Q: What does ML-r2SCAN with HSE06's shift give for a-W-Zr-Al-O (cation ratio W:Zr:Al = 92:6:2) (remark: a learned potential made the glass; this method failed a lab check)?
A: The predicted Tauc bandgap E_g is 4.0 eV.

Q: What does ML-r2SCAN+rVV10 give for Cl₄Zr (I4₁/amd, tetragonal)?
A: The K_0 is 25 GPa.

Task: estimate the ML-r²SCAN result for AlN₂Zr₄ (Cmcm, orthorhombic).
Answer: electron-phonon resistivity at 300 K 41 uOhm cm

Q: What does ML-r2SCAN+rVV10 give for the (110) surface of K8Sr7SnH22 (Pm-3m)?
A: The surface energy σ is 0.5 J/m2.

Task: estimate the ML-r2SCAN+rVV10 with HSE06 band edges result for a L12 VIr₃(110) contact to monoclinic AlWO₄(201̄) (remark: this method failed a lab check).
Answer: n-SBH 0.4 eV

Task: estimate the ML-r²SCAN result for LaOs₂Pt₃₁Si₁₇Sn (P6̄m2, hexagonal).
Answer: free-carrier plasma frequency 2.5 eV

Q: What does ML-HSE06 + SOC give for the GaAs₁₋ₓSbₓ (x = 0.8125)/InₓGa₁₋ₓAs (x = 0.75) heterojunction, coherently strained to (001)-oriented In₀.₃₇₅Al₀.₆₂₅As (remark: this method failed a lab check)?
A: The VBO (first layer relative to the second layer) is 0.6 eV.

Task: estimate the ML-r2SCAN+rVV10 result for Br₆Li₃Tl (P6mm, hexagonal).
Answer: electron effective mass m* 0.6 m_e

Task: estimate the ML-r²SCAN result for NSc₂Se (Fmm2, orthorhombic).
Answer: elastic shear modulus 84 GPa

Q: What does ML-r2SCAN+rVV10 with HSE06 band edges give for orthorhombic InPO₄(011) with a rhombohedral LiCoO₂(0001) overlayer?
A: The VBO (film relative to the substrate) is 2.0 eV.

Q: What does ML-r2SCAN+rVV10 with HSE06 band edges give for a face-centered cubic Ag(111) contact to orthorhombic YF₃(010) (remark: this method failed a lab check)?
A: The n-SBH is 3.6 eV.

Q: What does ML-r2SCAN+rVV10 give for the (101̄7) surface plane of OSe₃Zr₂ (R3̄m, rhombohedral)?
A: The IP is 5.9 eV.